Cr(110) on ZnO(11−20) (wurtzite structure) by ML-r2SCAN+rVV10 with HSE06 band edges => n-type barrier height -0.3 eV
Y (0001)/rock salt-type LiCl (001) by ML-r2SCAN+rVV10 with HSE06 band edges => n-type barrier height 2.4 eV
V (110)/monoclinic tungsten trioxide-type WO₃ (010) by ML-r2SCAN+rVV10 with HSE06 band edges => n-type barrier height -0.1 eV
Zn(0001) on CaO(001) (rock salt structure) by ML-r2SCAN+rVV10 with HSE06 band edges => n-type barrier height 2.6 eV
Cr (110)/orthorhombic perovskite-type LaInO₃ (001) by ML-r2SCAN+rVV10 with HSE06 band edges => n-type barrier height 0.6 eV
TiN (001)/HfO₂ (111) (baddeleyite type) by ML-r2SCAN+rVV10 with HSE06 band edges => n-type barrier height 1.0 eV
Tl (0001)/wolframite-type ZnWO₄ (010) by ML-r2SCAN+rVV10 with HSE06 band edges => n-type barrier height 0.4 eV
Cu(001) on ZrO2(−111) (baddeleyite structure) by ML-r2SCAN+rVV10 with HSE06 band edges => n-type barrier height 1.4 eV